Calculated results with some random noise added

Calculations on Na migration by the interstitial mechanism in HfO2 (P21/c) (monoclinic, charge +1) with approximate r2SCAN meta-GGA yield a migration barrier (within the (-1 0 2) plane) of 2.65 eV.